ML estimates for possibly hypothetical materials (not simulated directly).

ML-r2SCAN gives the PbHfO4 (111) surface [P2/c] a γ_surf of 1.16 J/m2.
ML-r2SCAN gives the (100) surface of Sr3Mg7Tl4 [C2/m] a γ_surf of 0.69 J/m2.